compound  theory  remark  result
BaSnF6(01-12) grown on SrS(100)  ML-r2SCAN+rVV10  this method failed a lab check  interface separation energy 0.50 J/m2
bismuth-lithium-gallium-selenium glass (29 at.% Bi, 28 at.% Li, 5 at.% Ga and 38 at.% Se)  ML-r2SCAN+rVV10  a learned potential made the glass  formation energy per atom -0.56 eV atom⁻¹